Calculated results with some random noise added

Compound, Space group, Case, Theory, Remark, Result
baddeleyite (ZrO2), -, single O interstitial directly beside the H_i defect, approximate HSE06, -, complex binding energy with E_F at mid-gap 0.89 eV
"Hf0.5Zr0.5O2 in hafnia's polar orthorhombic form, with Hf and Zr in alternate (001) planes", -, F-on-O substitution immediately neighbouring F substituting for O, approximate HSE06, -, energy released by the reaction F_O(+1) + F_O(+1) → F_O–F_O(+2) 0.46 eV
monoclinic HfO2, P21/c, yttrium on the hafnium site beside calcium in place of one hafnium atom, approximate HSE06, the host may rearrange around Ca_Hf–Y_Hf(0); the host may rearrange around Ca_Hf(0); the host may rearrange around Y_Hf(+1), binding energy (Fermi level at the host's own trapped hole's level) 0.15 eV
θ-Al2O3, -, complex of Ga replacing an Al atom and substitutional Hf on the Al sublattice, approximate HSE06, -, binding energy of the complex formed via Ga_Al(0) + Hf_Al(+1) → Ga_Al–Hf_Al(+1) 0.12 eV
cuprite Cu2O, -, substitutional Zn on the Cu site as a nearest neighbour of the O vacancy, approximate HSE06, -, binding energy (attraction positive) for Zn_Cu(0) + v_O(0) → Zn_Cu–v_O(0) 0.38 eV
"hafnon, HfSiO4", -, P occupying one Si site immediately neighbouring Ti on the Hf sublattice, approximate HSE06, -, energy gain upon P_Si(-1) + Ti_Hf(-2) → P_Si–Ti_Hf(-3) 0.18 eV
zinc-blende ZnS, -, vacancy on the Zn sublattice and a single Na atom replacing Zn side by side, approximate HSE06, the host may rearrange around Na_Zn–v_Zn(0); Na_Zn–v_Zn can rearrange into a lower defect; the host may rearrange around v_Zn(+1), binding energy at E_F = the valence band's top 0.87 eV
rutile SnO2, P42/mnm, substitutional Al on the Sn site with the Al_Sn substitutional defect as its nearest neighbour, approximate HSE06, -, reaction energy gain for Al_Sn(-1) + Al_Sn(-1) → Al_Sn–Al_Sn(-2) -0.57 eV
ZnSe, -, "Ni(i)(+1), zinc-blende, unpaired electrons: 1", approximate r2SCAN, "The search reached its limit of time before it had tried every likely hop, so a lower path is likelier than usual", long-range migration barrier (in all three dimensions) 0.52 eV
diamond cubic Si, Fd-3m, one In atom in place of a host Si atom next to a vacancy left by a missing Si atom, approximate HSE06, -, complex binding energy for total charge -2 1.34 eV
SiC, P63mc, "diffusing Co interstitials in the +1 charge state, 4H, unpaired electrons: 2", approximate HSE06, -, migration barrier (within the (0 0 1) plane) 2.35 eV
wurtzite GaN, -, "complex of Mn in place of one Ga atom and an extra, interstitial F atom", approximate HSE06, Mn_Ga–F_i can rearrange into a lower defect; F_i can rearrange into a lower defect, fixed-charge binding energy for Mn_Ga(-1) + F_i(-1) → Mn_Ga–F_i(-2) -0.35 eV
wurtzite ZnO, -, Cu on Zn's site next to interstitial Zn, approximate HSE06, -, charge-neutral pair binding energy 2.69 eV
NiSi, -, "Cr_Ni + V_Ni complex, orthorhombic", approximate r2SCAN, -, migration enthalpy (along [0 1 0]) 2.93 eV
zinc-blende SiGe, F-43m, "P_Si substitution next to a missing germanium atom, an ordered alloy", approximate HSE06, P_Si–v_Ge(0) can rearrange into a lower defect; P_Si(+1) can rearrange into a lower defect; v_Ge(0) can rearrange into a lower defect, binding energy in the neutral charge state 1.93 eV
antiferrodistortive SrTiO3, -, Mg on the Ti sublattice adjacent to one La atom in place of a host Sr atom, approximate HSE06, "sensitive to the host's soft mode; the perfect host can distort, which the reference lacks", binding energy (positive if they attract) (Fermi level at the conduction band's bottom) -0.24 eV